Machine-learning estimates, not calculations

formula; space group; system; method; remark; result
AlN; -; defect pair of the nitrogen self-interstitial and phosphorus replacing aluminum (N_i–P_Al); ML-HSE06 hybrid DFT; shallow levels aren't counted; transition level above valence band (+1/-1) 3.73 eV
monoclinic HfO2; -; defect pair of the nickel interstitial and lanthanum replacing hafnium (Ni_i–La_Hf); surrogate HSE06 hybrid DFT; shallow levels aren't counted; transition level above valence band (+1/0) 2.5 eV
4H-SiC; P6_3mc, no. 186; defect pair of vanadium replacing carbon and indium replacing carbon; ML-HSE06 hybrid DFT; shallow levels aren't counted; transition level above valence band (0/-1) 2.38 eV
sapphire (Al2O3); -; defect pair of the lithium interstitial and zirconium replacing aluminum (Li_i–Zr_Al); surrogate HSE06 hybrid DFT; shallow levels aren't counted; transition level above valence band (+2/+1) 5.53 eV
m-ZrO2; -; defect pair of the cobalt interstitial and tantalum replacing zirconium (Co_i–Ta_Zr); ML-predicted HSE06 hybrid DFT; shallow levels aren't counted; transition level above valence band (+4/+3) 1.08 eV
α-quartz SiO2; -; defect pair of fluorine replacing oxygen and calcium replacing silicon (F_O–Ca_Si); estimated HSE06 hybrid DFT; shallow levels aren't counted; transition level above valence band (+1/0) 1.38 eV
GaN; -; defect pair of the oxygen interstitial and carbon replacing nitrogen (O_i–C_N); estimated HSE06 hybrid DFT; shallow levels aren't counted; transition level above valence band (+4/+3) 0.2 eV